formula & space group & functional & hole mass [m_e] \\
\hline
Zr2Ta2MnZn2SeO11 & C2 & ML-r2SCAN+rVV10 & 9.5 \\
BaSr3W4O4N8 & P1 & ML-r2SCAN meta-GGA & 1.28 \\